# Properties predicted by machine learning (not first-principles results)

According to ML-r²SCAN, the BaCo/amorphous HfO$_2$ interface, with 4.5 O/nm² at the interface (remark: a learned potential made the glass; this method failed a lab check) has an effective work function of 3.3 eV.